ML estimates for materials that may not exist:

Calculations on Ti on Nb's site in KNbB2O6 (Pmn21) (in the growth that favours it most) with ML-r2SCAN with HSE06 band edges (remark: further charges may be stable) yield a formation energy with the Fermi level at midgap of 0.22 eV.
With ML-r2SCAN+rVV10 with HSE06 band edges, we obtain for As on Si's site in SiSe2 (P21/c) (in the growth that favours it most) (remark: further charges may be stable) a formation energy with the Fermi level at midgap of 0.93 eV.
Calculations on a La dopant on a Sr site (LaSr) in Sr$_3$B$_2$N$_4$ (Fd$\bar{3}$m) with an ML model of the study of a defect (r2SCAN, against HSE06's band edges, with one trapped carrier's self-interaction removed) (remark: further charges may be stable) yield a ΔH$_f$ of the defect at E$_F$ = E$_{VBM}$ + E$_g$/2 in its most favorable growth limit of -0.75 eV.
Calculations on I in an interstitial position (I$_{i}$) in LuTa$_3$O$_9$ (P2$_1$/m) with an ML model of the study of a defect (r2SCAN, against HSE06's band edges) (remark: further charges may be stable) yield a ΔH$_f$ of the defect at E$_F$ = E$_{VBM}$ + E$_g$/2 in its most favorable growth limit of 4.25 eV.
Calculations on Ni on Sn's site in Mg7In14Sn7PCN31 (P-1) with an ML model of the study of a defect (r2SCAN, against HSE06's band edges) (remark: further charges may be stable) yield a ΔH$_f$ of the defect at E$_F$ = E$_{VBM}$ + E$_g$/2 in its most favorable growth limit of 2.71 eV.
With an ML model of the study of a defect (r2SCAN, against HSE06's band edges), we obtain for H in an interstitial position (H$_{i}$) in SrCa$_2$Sn$_3$Te$_6$ (P$\bar{3}$m1) (remark: further charges may be stable) a ΔH$_f$ of the defect at E$_F$ = E$_{VBM}$ + E$_g$/2 in its most favorable growth limit of 1.53 eV.
With an ML model of the study of a defect (r2SCAN, against HSE06's band edges), we obtain for In in an interstitial position (In$_{i}$) in α-bismuth niobate (remark: further charges may be stable) a ΔH$_f$ of the defect at E$_F$ = E$_{VBM}$ + E$_g$/2 in its most favorable growth limit of 1.00 eV.
With ML-r2SCAN with HSE06 band edges, we obtain for Li on Mg's site in Mg2GeO4 (Imma) (in the growth that favours it most) (remark: further charges may be stable) a formation energy with the Fermi level at midgap of 0.79 eV.